Surrogate-model predictions

Q: What does surrogate r2SCAN+rVV10 give for Fm-3m Au(100) on I-42d AgGaS2(103) (remark: this method failed a lab check: work of separation)?
A: The W_sep is 1.14 J/m2.

Task: estimate the surrogate r2SCAN+rVV10 result for the tetragonal Pt3Ge(101)/body-centered cubic Ta(110) interface.
Answer: W_sep 5.06 J/m2

Q: What does surrogate r2SCAN+rVV10 give for the hexagonal TaSi2(0001)/D03-ordered Fe3Al(100) interface?
A: The W_sep is 4.56 J/m2.

Task: estimate the surrogate r2SCAN+rVV10 result for the tetragonal YB4(100)/hexagonal CaAgAs(0001) interface (remark: this method failed a lab check: work of separation).
Answer: W_sep 1.85 J/m2